Estimated by a model fitted to DFT

[estimated r2SCAN+rVV10] Pmmn Ag3Sn(021) on P-3m1 SrMg2N2(0001) (remark: this method failed a lab check: work of separation): work of separation = 1.11 J/m^2
[estimated r2SCAN+rVV10] Cmmm Ta5B6(111) on P4/mmm TaRu(111): work of separation = 5 J/m^2